Machine-learning estimates, not calculations

compound  symmetry  system  theory  result
sinoite (Si2N2O)  -  Li-N pair (Li_i–N_O)  estimated HSE  complex binding energy ((N_O–Li_i)^+1 from N_O^0 + Li_i^+1, > 0 is attractive) 0.15 eV
cubic GaAs  -  Te-Nb pair (Te_As–Nb_Ga)  ML-HSE  complex binding energy ((Nb_Ga–Te_As)^+1 from Nb_Ga^0 + Te_As^+1, > 0 is attractive) 0.32 eV
ZB InP  -  Ga-As pair (Ga_P–As_In)  surrogate HSE  complex binding energy ((As_In–Ga_P)^+1 from As_In^+1 + Ga_P^0, > 0 is attractive) 1.45 eV
BN  F-43m  Na on B's site next to interstitial Ni  ML-HSE  complex binding energy ((Na_B–Ni_i)^+2 from Na_B^0 + Ni_i^+2, > 0 is attractive) 2.01 eV
m-HfO2  -  Se-Lu pair (Se_O–Lu_Hf)  ML-estimated HSE  complex binding energy (neutral pair from neutral constituents, > 0 is attractive) 1.61 eV
2H-WSe2  -  Cu-Cl pair (Cu_i–Cl_Se)  surrogate HSE  complex binding energy (Fermi energy at mid-gap, > 0 is attractive) -0.34 eV
zinc blende SiGe  -  O-Ni pair (O_i–Ni_i), ordered mixed crystal  ML-estimated HSE  complex binding energy (neutral pair from neutral constituents, > 0 is attractive) 0.37 eV
baddeleyite (ZrO2)  -  F-Si pair (F_i–Si_O)  estimated HSE  complex binding energy ((Si_O–F_i)^+3 from Si_O^+4 + F_i^-1, > 0 is attractive) 2.29 eV
corundum (Al2O3)  -  Li-Y pair (Li_i–Y_Al)  ML-predicted HSE  complex binding energy ((Y_Al–Li_i)^+1 from Y_Al^0 + Li_i^+1, > 0 is attractive) 0.13 eV
InGaZnO4  P2/m  O-Ba pair (O_i–Ba_Ga), ordered mixed crystal  surrogate HSE  complex binding energy ((Ba_Ga–O_i)^-1 from Ba_Ga^-1 + O_i^0, > 0 is attractive) 0.32 eV
2H-WS2  -  vacancy-Cl pair (v_S–Cl_S)  ML-estimated HSE  complex binding energy ((Cl_S–v_S)^-1 from Cl_S^0 + v_S^-1, > 0 is attractive) 0.5 eV
4H-SiC  P6_3mc  C-Ba pair (C_i–Ba_Si)  ML-HSE  complex binding energy (neutral pair from neutral constituents, > 0 is attractive) 3.04 eV
diamond cubic Si  Fd-3m  C-P pair (C_i–P_Si)  estimated HSE  complex binding energy (neutral pair from neutral constituents, > 0 is attractive) 0.99 eV
ZrSiO4  I4_1/amd  H-Fe pair (H_i–Fe_i)  ML-estimated HSE  complex binding energy (neutral pair from neutral constituents, > 0 is attractive) 1.88 eV
zincite (ZnO)  -  N-Te pair (N_i–Te_O)  ML-estimated HSE  complex binding energy ((Te_O–N_i)^-1 from Te_O^0 + N_i^-1, > 0 is attractive) -0.02 eV
beta-Ga2O3  C2/m  Ga-Re pair (Ga_i–Re_Ga)  surrogate HSE  complex binding energy ((Re_Ga–Ga_i)^+4 from Re_Ga^+1 + Ga_i^+3, > 0 is attractive) -0.84 eV
zinc blende BAs  -  O-Cl pair (O_As–Cl_As)  ML-predicted HSE  complex binding energy ((Cl_As–O_As)^+2 from Cl_As^+2 + O_As^0, > 0 is attractive) 0.53 eV
rhombohedral LaAlO3  R-3c  interstitial Cl next to interstitial Cl  ML-estimated HSE  complex binding energy (neutral pair from neutral constituents, > 0 is attractive) 0.86 eV
wurtzite AlN  -  Zr-Zn pair (Zr_Al–Zn_Al)  estimated HSE  complex binding energy ((Zn_Al–Zr_Al)^0 from Zn_Al^-1 + Zr_Al^+1, > 0 is attractive) 0.67 eV
anatase (TiO2)  -  Y-Cu pair (Y_Ti–Cu_Ti)  ML-predicted HSE  complex binding energy (Fermi energy at mid-gap, > 0 is attractive) 0.17 eV
cubic diamond (C)  -  O-C pair (O_i–C_i)  ML-estimated HSE  complex binding energy ((C_i–O_i)^+1 from C_i^+1 + O_i^0, > 0 is attractive) 3.58 eV
bixbyite In2O3  Ia-3  La-As pair (La_In–As_O)  ML-estimated HSE  complex binding energy ((As_O–La_In)^-1 from As_O^-1 + La_In^0, > 0 is attractive) -0.21 eV
Ge-I  -  Se-Al pair (Se_Ge–Al_Ge)  estimated HSE  complex binding energy (neutral pair from neutral constituents, > 0 is attractive) 1.74 eV
HfZrO4  Pc  K-Ag pair (K_i–Ag_Zr), ordered mixed crystal  ML-HSE  complex binding energy (Fermi level at the host's own trapped hole's level, > 0 is attractive) 0.39 eV